Machine-learning estimates for known or invented materials (not calculations).

lanthanum monogermanide/indium phosphide (100) Schottky contact by ML-r2SCAN with HSE06 band edges (remark: this method failed a lab check) → electron barrier 0.04 eV
Sn2AlLa2 (R3m, rhombohedral) by ML-PBEsol with spin–orbit coupling → phonon-limited resistivity at 300 K 61 μΩ cm
glassy SiO2-TiO2 (molar ratio 85:15) by ML-r2SCAN+rVV10 (remark: a learned potential made the glass) → formation energy -3.01 eV/atom
cubic thorium dioxide (111) on cubic cesium bromide (110) by ML-r2SCAN+rVV10 with HSE06 band edges → valence offset (film less substrate) -0.12 eV
Sb13O33 (P1, triclinic) by ML-r2SCAN+U → formation energy -1.44 eV/atom
Na8Fe2Co2O9 (P2/m) by ML-r2SCAN+U → bulk modulus 81 GPa
glassy SnO2-HfO2 (molar ratio 87:13) by ML-r2SCAN+rVV10 (remark: a learned potential made the glass) → Young's modulus 131 GPa
C9H16BrCuNO8 (P-1, triclinic) by ML-r2SCAN+rVV10 → hole mass 15.2 m_e
SnMgCe (I4/mmm, tetragonal), (101) surface by ML-r2SCAN → work function 2.79 eV
Mg2Ag4Sn3Se10 (I-4) by ML-r2SCAN → mean lattice thermal conductivity with one isotope of each element at 300 K by the Boltzmann equation in r2SCAN 0.56 W/(m K)
MnMg2TeO6 (Cmce, orthorhombic) by ML-r2SCAN+U → bulk modulus 146 GPa
Mo5B2 (C2/c, monoclinic), (30-1) surface by ML-r2SCAN → work function 4.33 eV